Surrogate-model predictions

Lu on Hf's site next to interstitial O in HfO2 in Pca21 was studied in ML-HSE06 (remark: shallow levels aren't counted), where its (2+/+) thermodynamic transition level above the valence band edge equals 0.52 eV.
The Mg_Ti–Mo_Ti complex in rutile TiO₂ in P4₂/mnm was studied in ML-predicted HSE06 (remark: shallow levels aren't counted), where its (-/2-) thermodynamic transition level above the valence band edge equals 3.04 eV.